Surrogate-model predictions for known or invented materials.

ML-r²SCAN run on VCuCaZn (F-43m) finished: fraction of daylight transmitted by a 10-nm-thick film = 34.1 %
ML-r²SCAN run on Ga₄N₅ (I4/m) finished: fraction of daylight transmitted by a 10-nm-thick film = 83.5 %
ML-r²SCAN run on Sr₂PdRhNb₂ (Cc) finished: fraction of daylight transmitted by a 10-nm-thick film = 27.2 %
ML-r²SCAN run on Ca₂CuC₄Sb₃ (Fmmm) finished: fraction of daylight transmitted by a 10-nm-thick film = 46.9 %
ML-r²SCAN run on NiCo₅P (P4/mmm) finished: fraction of daylight transmitted by a 10-nm-thick film = 20.3 %
ML-r²SCAN run on ZrNi₄B₂ (Cmmm) finished: fraction of daylight transmitted by a 10-nm-thick film = 22.9 %
ML-r²SCAN run on PdYRh4Ag2 (P-6m2) finished: fraction of daylight transmitted by a 10-nm-thick film = 21.2 %
ML-r²SCAN run on BaW₆Si₈ (R-3) finished: fraction of daylight transmitted by a 10-nm-thick film = 25.4 %